Properties predicted by machine learning (not first-principles results)

We ran ML-DFT (r2SCAN) on a LuGeO3I(001) slab (space group C2/m) and found that its surface energy per unit area is 0.08 J/m2.
We ran ML-DFT (r2SCAN) on amorphous Ni53W34Co5Si8 (remark: a learned potential made the glass; the modulus is about 15% above a fully relaxed glass's) and found that its Young modulus is 177 GPa.